# ML estimates for real and hypothetical materials (not simulated directly)

Calculations on cubic Bi3Tl [Pm-3m, No. 221] with ML-DFT-r2SCAN yield a transverse acoustic velocity of 0.96 km s⁻¹.
Calculations on orthorhombic Au4CdCs2S4 [C2221, No. 20] with ML-DFT-r2SCAN yield a transverse acoustic velocity of 1.09 km s⁻¹.
Calculations on BaIr4Zn8 [I4/mmm] with ML-DFT-r2SCAN yield a transverse acoustic velocity of 2.2 km s⁻¹.
Calculations on hexagonal GeSrZn [P63/mmc, No. 194] with ML-DFT-r2SCAN yield a transverse acoustic velocity of 2.8 km s⁻¹.
With ML-DFT-r2SCAN, we obtain for monoclinic O8Sn3Zn2 [C2/m, No. 12] a transverse acoustic velocity of 2.9 km s⁻¹.
Calculations on monoclinic Ca3Cu6S10Si2 [P21, No. 4] with ML-DFT-r2SCAN yield a transverse acoustic velocity of 2.7 km s⁻¹.
Calculations on Ba3Fe4Bi4 [I-43m] with ML-r2SCAN+rVV10 yield a transverse acoustic velocity of 1.8 km s⁻¹.
With ML-DFT-r2SCAN, we obtain for tetragonal O18Ru4Ta5 [P42/mnm, No. 136] a transverse acoustic velocity of 3.4 km s⁻¹.